Values estimated by a neural network for real and hypothetical materials (not calculations):

Formula; Theory; Wad (unrelaxed) [J/m2]
1L GaTe supported on NiSi2(110); ML-r2SCAN+rVV10; 0.3
1L GaSe supported on Sb(01-12); ML-r2SCAN+rVV10; 0.3
1L ZrS3 supported on Al(110); ML-r2SCAN+rVV10; 1.4
1L α-In2Se3 (octahedral In down) supported on Ru(11-20); ML-r2SCAN+rVV10; 4.7
1L Bi2Se3 supported on TiC(100); ML-r2SCAN+rVV10; 0.4
1L Bi2Te3 supported on Ni(100); ML-r2SCAN+rVV10; 2.8
1L SnO supported on MoSi2(110); ML-r2SCAN+rVV10; 1.3
1L HfSe2 supported on Ta(110); ML-r2SCAN+rVV10; 1.9
1L GaTe supported on Ag(111); ML-r2SCAN+rVV10; 0.6
1L PtS2 supported on Ir(100); ML-r2SCAN+rVV10; 2.2
monolayer WSSe (Se side down) on Co(10-10); ML-r2SCAN+rVV10; 0.9
1L PtSe2 supported on ZrSiTe; ML-r2SCAN+rVV10; 0.3